Te0.47As0.31Sb0.16Sn0.06 glass by ML-r2SCAN+rVV10 (remark: a learned potential made the glass) -> density ρ 5.65 g cm⁻³
amorphous Sn48Sb31Hf21 by ML-r2SCAN+rVV10 (remark: a learned potential made the glass) -> density ρ 7.94 g cm⁻³
amorphous Fe70Co14B16 by ML-r²SCAN (remark: a learned potential made the glass) -> density ρ 7.57 g cm⁻³
Sn0.63Si0.28Ga0.09O1.96 glass by ML-r2SCAN+rVV10 (remark: a learned potential made the glass) -> density ρ 5.19 g cm⁻³
amorphous In85Mg15 oxide by ML-r2SCAN+rVV10 (remark: a learned potential made the glass) -> density ρ 6.49 g cm⁻³
Nb0.65Al0.2Sc0.15O2.15 glass by ML-r2SCAN+rVV10 (remark: a learned potential made the glass) -> density ρ 4.21 g cm⁻³
Ta0.42Si0.33Sn0.25O2.21 glass by ML-r2SCAN+rVV10 (remark: a learned potential made the glass) -> density ρ 5.55 g cm⁻³
amorphous Si40Se54Te6 by ML-r2SCAN+rVV10 (remark: a learned potential made the glass) -> density ρ 3.30 g cm⁻³
glassy W0.62Si0.26Ti0.12 by ML-r²SCAN (remark: a learned potential made the glass) -> density ρ 13.81 g cm⁻³
Al0.69Hf0.25Nb0.06O1.69 glass by ML-r2SCAN+rVV10 (remark: a learned potential made the glass) -> density ρ 5.27 g cm⁻³
amorphous Si74Nb26 oxynitride with 13% N by ML-r2SCAN+rVV10 (remark: a learned potential made the glass) -> density ρ 2.95 g cm⁻³
glassy Mo0.79Ta0.13Y0.08 by ML-r²SCAN (remark: a learned potential made the glass) -> density ρ 10.16 g cm⁻³